Surrogate-model predictions

alpha-quartz SiO2 (P3221), Al on Si's site next to interstitial H by surrogate HSE06 => binding energy for E_F = E_v + E_g/2 (> 0 is attractive) 1.68 eV
rutile GeO2 (P42/mnm), Cl on O's site next to interstitial Co by ML-estimated HSE06 (remark: shallow levels aren't counted) => (+2/0) transition level above the valence band 3.68 eV
wurtzite AlN, Mo dopant on an Al site neighboring an Al monovacancy by ML-estimated HSE06 (remark: shallow levels aren't counted) => (-1/-2) double acceptor level above the valence band 3.3 eV
fluorite CeO2, Cd dopant on a Ce site neighboring a Ga dopant on an O site by ML-predicted HSE06 => binding energy for neutral defects (> 0 is attractive) 4.53 eV
cubic CdTe, As dopant on a Cd site neighboring a P dopant on a Te site by ML-predicted HSE06 => binding energy for (As_Cd-P_Te)× formed from As_Cd• + P_Te′ (> 0 is attractive) 0.68 eV
beta-Ga2O3 (C2/m, No. 12), Zn dopant on a Ga site neighboring a F interstitial defect by ML-HSE06 => binding energy for (Zn_Ga-F_i)• formed from Zn_Ga• + F_i× (> 0 is attractive) 0.51 eV
monoclinic HfO2, Fe hopping between interstitial positions, +3 charge state by ML-estimated r²SCAN => migration barrier 3.27 eV
InGaZnO4 (P2/m), B on In's site next to interstitial F, an ordered alloy by ML-predicted HSE06 (remark: shallow levels aren't counted) => (0/-1) acceptor level below the conduction band 1.56 eV
Ge-I, substitutional Te neighboring a Li interstitial defect by ML-HSE06 => binding energy for (Te_Ge-Li_i)• formed from Te_Ge•• + Li_i• + 2 e⁻ (> 0 is attractive) 0.06 eV
4H-SiC, Be dopant on a Si site neighboring a Co dopant on a C site by estimated HSE06 => binding energy for E_F = E_v + E_g/2 (> 0 is attractive) 2.38 eV
zircon (ZrSiO4), In dopant on a Si site neighboring a H interstitial defect by ML-HSE06 => binding energy for neutral defects (> 0 is attractive) 5.84 eV
Cu2O (Pn-3m), interstitial Cr next to interstitial Li by surrogate HSE06 (remark: shallow levels aren't counted) => (+2/+1) double donor level above the valence band 0.88 eV
zinc-blende AlAs, W hopping between interstitial positions, +2 charge state by ML-predicted r²SCAN => migration barrier 1.47 eV
theta-Al2O3, Ca dopant on an Al site neighboring an Y dopant on an Al site by estimated HSE06 => binding energy for (Ca_Al-Y_Al)× formed from Ca_Al× + Y_Al× (> 0 is attractive) 0.17 eV
monoclinic ZrO2, Bi hopping between interstitial positions, +5 charge state by ML-predicted r²SCAN => migration barrier 2.27 eV
zinc-blende ZnS (F-43m, No. 216), F dopant on a S site neighboring a Li interstitial defect by ML-predicted HSE06 (remark: shallow levels aren't counted) => (+2/0) transition level above the valence band 2.07 eV
monoclinic HfZrO4 (Pc, No. 7), Re dopant on a Hf site neighboring a Si dopant on a Hf site, compositionally ordered alloy by ML-HSE06 (remark: shallow levels aren't counted) => (+3/+2) triple donor level above the valence band 2.61 eV
diamond-cubic Si, vacancy-assisted diffusion of substitutional Mg on Si sites, -1 charge state by ML-HSE06 => migration barrier 1.92 eV
BeO (P63mc), Sr migration by the interstitial mechanism, wurtzite, charge +2 by ML-r²SCAN => migration barrier 1.69 eV
zinc-blende GaAs (F-43m), interstitial H next to interstitial Li by ML-estimated HSE06 => binding energy for p-type limit, E_F = E_v (> 0 is attractive) -0.23 eV
B1 MgO, Al dopant on a Mg site neighboring the Mg self-interstitial by surrogate HSE06 (remark: shallow levels aren't counted) => (+2/+1) double donor level above the valence band 5.2 eV
2H-MoS2 (P63/mmc, No. 194), Mo monovacancy neighboring a Mn interstitial defect by ML-estimated HSE06 => binding energy for (V_Mo-Mn_i)• formed from V_Mo′ + Mn_i•• (> 0 is attractive) 2.38 eV
alpha-SnO, Si dopant on a Sn site neighboring a Mn interstitial defect by ML-HSE06 (remark: shallow levels aren't counted) => (+3/+2) triple donor level above the valence band 0.19 eV
wurtzite ZnO (P63mc), As on Zn's site next to Cl on O's site by estimated HSE06 (remark: shallow levels aren't counted) => (+4/+2) transition level above the valence band 0.74 eV
diamond-cubic C, vacancy-assisted diffusion of substitutional S on C sites, -2 charge state by ML-HSE06 => migration barrier 7.7 eV
orthorhombic Si2N2O (Cmc21, No. 36), Li dopant on a Si site neighboring a H interstitial defect by surrogate HSE06 => binding energy for n-type limit, E_F = E_c (> 0 is attractive) -1.25 eV
CuAu-I ordered InGaAs2, Ca dopant on a Ga site neighboring a C interstitial defect, compositionally ordered alloy by ML-HSE06 (remark: shallow levels aren't counted) => (+1/-1) transition level above the valence band 0.58 eV
rutile TiO2, Zr dopant on a Ti site neighboring a N interstitial defect by ML-estimated HSE06 (remark: shallow levels aren't counted) => (+4/+3) transition level below the conduction band 2.94 eV
A-La2O3, Ga dopant on a La site neighboring a H interstitial defect by ML-HSE06 => binding energy for (Ga_La-H_i)• formed from Ga_La× + H_i• (> 0 is attractive) 0.65 eV